Machine-learning estimates, not calculations

| Compound | Functional | Remark | Ideal work of separation (W_sep) [J/m2] |
|---|---|---|---|
| I4/mmm TaNi2(110) on F-43m GaAs(100) | surrogate r2SCAN+rVV10 | this method failed a lab check: work of separation | 2.4 |
| P63/mmc Ru(0001) on P6/mmm YSi2(11-20) | surrogate r2SCAN+rVV10 | - | 3.6 |
| Pm-3m CoAl(110) on Pm-3m YPd3(100) | surrogate r2SCAN+rVV10 | - | 3.6 |
| Im-3m Li(111) deposited on C2/c SnNb2O6(001) | surrogate r2SCAN+rVV10 | this method failed a lab check: work of separation | 1.8 |
| P4_2/mnm ZnF2(101) deposited on P6_322 SrTa4O11(11-22) | surrogate r2SCAN+rVV10 | - | 0.8 |
| P6_3/mmc Mg(10-10) deposited on Pnma PdSi(101) | surrogate r2SCAN+rVV10 | - | 2.2 |
| Fm-3m Mg2Sn(110) deposited on Pnma LaYO3(001) | surrogate r2SCAN+rVV10 | - | 1.4 |
| Pm-3m VIr3(111) deposited on Cmcm ScGe(001) | surrogate r2SCAN+rVV10 | - | 3.4 |
| Pnma LaInO3(100) deposited on P6_3/mmc LaSeF(10-12) | surrogate r2SCAN+rVV10 | - | 1.7 |
| P2_1/m Pt6Si5(001) deposited on Cmcm CaAg(111) | surrogate r2SCAN+rVV10 | - | 2.4 |
| P6_222 TaGe2(10-10) deposited on F-43m CdS(110) | surrogate r2SCAN+rVV10 | this method failed a lab check: work of separation | 1.3 |
| Fm-3m InTe(100) deposited on Pa-3 MgTe2(100) | surrogate r2SCAN+rVV10 | this method failed a lab check: work of separation | 0.4 |